A fitted model's guesses for possibly hypothetical materials:

formula	space group	case	theory	formation energy [eV]
orthorhombic ScNiB4	Pbam, #55	V_B[0] center, B-rich regime	ML-DFT (r2SCAN)	1.26
tetragonal CoNiPt2	P4/mmm, #123	V_Ni[0] center, Ni-rich regime	ML-DFT (r2SCAN)	1.23
rhombohedral Nd3BiO6	R-3, #148	V_Bi[0] center, Bi-rich regime	ML-DFT (r2SCAN)	3.50
BiGa3O6	Pnma	neutral O vacancy, O-rich	ML-DFT (r2SCAN)	4.27
orthorhombic Hf2MnCo6	Fmmm, #69	V_Mn[0] center, Mn-rich regime	ML-DFT (r2SCAN)	2.00
orthorhombic MnCN2	P2221, #17	V_N[0] center, N-rich regime	ML-DFT (r2SCAN)	2.22
tetragonal Ca4Sb2Te	I-42d, #122	V_Te[0] center, Te-rich regime	ML-r²SCAN+rVV10	4.50
hexagonal Ca3SbBO3	P63/mmc, #194	V_Sb[0] center, Sb-rich regime	ML-DFT (r2SCAN)	4.62